# Neural-network predictions for materials that may not exist

ML-DFT-r2SCAN run on Mg5HgO6 [No. 12], (31-1) slab finished: r²SCAN ΔE_ads(S) = 0.5 eV
an ML model of the study of adsorption in HSE06+D4 (starting from r2SCAN's structures) run on calcium hafnate (CaHfO3) [No. 62], (001) slab finished: H adsorption energy (HSE06+D4) = 0.9 eV
ML-DFT-r2SCAN run on TiTaBi2 [No. 225], (110) slab finished: r²SCAN ΔE_ads(O) = -2.0 eV
ML-RPBE run on ThW2Si2C [No. 123], (001) slab finished: RPBE ΔE_ads(*H) = -0.3 eV
ML-RPBE run on MgCoTiIrSbO8 [No. 19], (001) slab finished: RPBE Ead(CH3) = 0.5 eV
ML-RPBE run on Ru2InSb5 [Cmc21], (110) surface finished: RPBE ΔE_ads(*H) = -0.1 eV
an ML model of the study of adsorption in HSE06 (starting from r2SCAN's structures) run on Pd2TiSb [No. 194], (10-12) slab finished: E_ads(H) from HSE06 = -0.4 eV
an ML model of the study of adsorption in HSE06 (starting from r2SCAN's structures) run on MgMn6CdO14 [No. 14], (011) slab finished: adsorption energy E_ads of H2O calculated with the HSE06 hybrid functional = -1.1 eV
ML-RPBE run on Cr3Sb [No. 223], (111) slab finished: RPBE ΔE_ads(*O) = -1.6 eV
an ML model of the study of adsorption in HSE06+D4 (starting from r2SCAN+rVV10's structures) run on Y2Ni2Bi [No. 65], (010) slab finished: H adsorption energy (HSE06+D4) = -0.9 eV
ML-RPBE run on YAsO4 [I41/a], (001) surface finished: RPBE ΔE_ads(*C) = 4.7 eV
an ML model of the study of adsorption in HSE06+D4 (starting from r2SCAN's structures) run on Tl2Cu2GeTe4 [Ibam], (121) surface finished: H adsorption energy (HSE06+D4) = 0.1 eV